* FePrYN2 (space group Pnma), (210)-oriented surface: ML-r²SCAN surface energy 1.21 J/m²
* PbAu2Sb (space group P-6m2): ML-r²SCAN bulk modulus 84 GPa
* Sc3Sr gate on HfO2: ML-r²SCAN (remark: a learned potential made the glass) unrelaxed work of separation 3.49 J/m²
* amorphous Si24.6Y7.6Ti2.4O65.4: an ML model of a learned potential density 2.88 g/cm³